# Surrogate-model predictions for materials that may not exist (not first-principles results)

Calculations on a Li substitutional on Ge (LiGe) in monoclinic Ge2SiO6 (space group #15) (in the growth that favours it most) with ML-r2SCAN with HSE06 band edges (remark: further charges may be stable) yield a midgap formation energy of 3.7 eV. With ML-r2SCAN+rVV10 with HSE06 band edges, we obtain for a N substitutional on Se (NSe) in trigonal ordered Mg0.5Cd0.5Se (space group #156) (in the growth that favours it most) (remark: further charges may be stable) a midgap formation energy of 2.2 eV. With ML-r2SCAN with HSE06 band edges, we obtain for neodymium incorporated on the aluminum sublattice in Al2Si2O7 (space group C2/c) (in the growth that favours it most) (remark: further charges may be stable) a midgap formation energy of 2.6 eV. With ML-r2SCAN+rVV10 with HSE06 band edges, we obtain for a H interstitial defect (H_{i}) in monoclinic BaAsSe3 (space group #14) (in the growth that favours it most) (remark: further charges may be stable) a midgap formation energy of 1.5 eV.